PtAu2Pb2 [C2/c] by ML-r2SCAN meta-GGA → phonon-limited resistivity at 300 K 35.0 μΩ cm
amorphous Si58Y31Ba11 oxide by ML-r²SCAN+rVV10 (remark: a learned potential made the glass) → Young's modulus 76 GPa
a-La2O3-SiO2-Ta2O5 (molar ratio 34.2:63:2.7) by ML-r2SCAN meta-GGA (remark: a learned potential made the glass) → formation energy -3.38 eV/atom
PtSe2 monolayer/Ti(10-11) by ML-r²SCAN+rVV10 → unrelaxed work of separation 5.02 J/m²
hexagonal C(0001)/monoclinic Nb2O5(111) interface by ML-r²SCAN+rVV10 (remark: this method failed a lab check) → work of separation 0.29 J/m²
L-Mg2NF(001) covered by monoclinic As2Te3(001) by ML-r²SCAN+rVV10 with HSE06 band edges → valence offset (film less substrate) 0.98 eV
W88P12 metallic glass by ML-r2SCAN meta-GGA (remark: a learned potential made the glass) → formation energy 0.29 eV/atom
cubic TlCl [Fm-3m, no. 225] by ML-r2SCAN meta-GGA → formation energy -1.17 eV per atom
(10-10)-oriented rhombohedral TlNi3S3 surface [R-3, no. 148] by ML-r2SCAN meta-GGA → work function 4.67 eV
(0001)-oriented rhombohedral Pd9Au5 surface [R-3m, no. 166] by ML-r2SCAN meta-GGA → work function 5.34 eV
(100)-oriented tetragonal MgZr2Al2 surface [P4/mbm, no. 127] by ML-r2SCAN meta-GGA → work function 3.87 eV
tetragonal AgGaSe2(101)/orthorhombic GeS(100) interface by ML-r²SCAN+rVV10 (remark: this method failed a lab check) → work of separation 0.29 J/m²
PtTe on N-terminated diamond(001) by ML-r²SCAN with HSE06 band edges (remark: this method failed a lab check) → electron barrier 3.30 eV
orthorhombic Y3In4Zn4 [Immm, no. 71], paired In-on-Zn and Zn-on-In antisites, charge: 0 by ML-r2SCAN meta-GGA → energy to exchange two nearby atoms 0.25 eV
amorphous W4Se96 by ML-r²SCAN with HSE06's shift (remark: a learned potential made the glass; this method failed a lab check) → predicted Tauc gap 1.41 eV
β-Ca, isolated Mn solute atom by ML-r2SCAN meta-GGA → heat of solution from its element 0.73 eV
Mo6O17 [P-3m1], (10-13) surface by ML-r²SCAN+rVV10 → surface energy 0.69 J/m²
Zr67Co33 metallic glass by ML-r2SCAN meta-GGA (remark: a learned potential made the glass) → formation energy -0.05 eV/atom
amorphous Ge19Se53Te28 by ML-r2SCAN meta-GGA (remark: a learned potential made the glass) → static dielectric constant 13.0
Hg0.25Mg0.75S0.6875Te0.3125/InAs (substrate: InP(110)) by ML-HSE06 + SOC (remark: this method failed a lab check) → hole barrier from the first layer into the second -0.98 eV
orthorhombic CaSn2Te3 [Cmc21, no. 36] by ML-r2SCAN meta-GGA → hole mass 0.34 m_e
tetragonal LaPd4Zn8 [I4/mmm, no. 139] by ML-r2SCAN meta-GGA → plasma frequency 4.97 eV
(112)-oriented tetragonal Sr5Ni2O8 surface [I4/mmm, no. 139] by ML-r2SCAN meta-GGA → surface energy 0.99 J/m²
amorphous Hf67V33 oxide by ML-r²SCAN with HSE06's shift (remark: a learned potential made the glass; this method failed a lab check) → predicted Tauc gap 3.99 eV
trigonal Pr2O2Se(0001) covered by cubic SrTiO3(100) by ML-r²SCAN+rVV10 with HSE06 band edges (remark: 4f levels left out) → valence offset (film less substrate) -1.61 eV
Ag2Cu4Ti [Cmmm] by ML-HSE06 hybrid DFT → predicted band gap 0.00 eV
orthorhombic TaW2B4 [Immm, no. 71] by ML-r2SCAN meta-GGA → predicted band gap 0.00 eV
SrZrO3/Sr0.5Pb0.5SnO3 on PbSnO3(001) by an ML model of a dielectric-dependent hybrid + SOC (remark: this method failed a lab check) → electron barrier from the first layer into the second -1.74 eV
(0001)-oriented hexagonal GaS surface [P-62c, no. 190] by ML-r²SCAN+rVV10 → ionization energy 6.22 eV
monoclinic LaAgSe2 [P21/c, no. 14], silver on the lanthanum site (Ag_La) by ML-r²SCAN with HSE06 band edges (remark: further charges may be stable) → transition level above valence band (0/-1) 0.22 eV
triclinic Ca2CGeSi2O10 [P-1, no. 2], silicon-site vacancy (V_Si) by ML-r²SCAN with HSE06 band edges (remark: further charges may be stable) → transition level above valence band (0/-1) 2.39 eV
N impurity in Cu at T = 700 K by ML-r2SCAN meta-GGA → free energy of segregation to grain boundaries -0.59 eV